| Crystal | Space group | Method | Remark | Result |
|---|---|---|---|---|
| Fe7V4Hf4Ge5 | #5 | ML-DFT-r2SCAN | - | bulk modulus B0 165 GPa |
| tetragonal AgTcO4 (001) contacted by cubic LaB6 (111) | - | ML-r2SCAN+rVV10 with HSE06 band edges | this method failed a lab check | Schottky barrier height for electrons 0.22 eV |
| Im-3m Li(100) on Pnma MoO3(100) | - | ML-r2SCAN+rVV10 | this method failed a lab check | work of interfacial separation 3.83 J/m² |
| amorphous SiO2/HfO2 with a mixed-oxide dipole layer (50% Cs, 50% Zr, 3.6×10¹⁴ cations/cm²) | - | ML-DFT-r2SCAN | a learned potential made the glass; this method failed a lab check; the HfO2 is largely crystalline | shift in threshold voltage -1.140 V |